Neural-network predictions for known or invented materials (not first-principles results).

We ran ML-r2SCAN with hybrid band edges on Hf0.6Fe0.4O1.8 deposited on GaN (remark: a learned potential made the glass; this method failed a lab check) and found that its CBO (Hf0.6Fe0.4O1.8 − GaN) is 1.4 eV.